Surrogate-model predictions

When one N atom in an interstitial position adjacent to N on the O sublattice in monoclinic HfO2 is calculated with estimated HSE06, the binding energy (positive if they attract) (N_O(-1) + N_i(-1) → N_O–N_i(-2)) is -0.09 eV.
We ran ML-predicted HSE06 on the C_O-V_Ga pair in β-Ga2O3 and found that its pair binding energy for a Fermi level at the conduction band's bottom is -0.43 eV.
When B on the Al sublattice with the Ge_Al substitutional defect as its nearest neighbour in α-Al2O3 is calculated with estimated HSE06 (remark: shallow levels aren't counted), the ε(+2/+1) referenced to the valence band edge is 0.41 eV.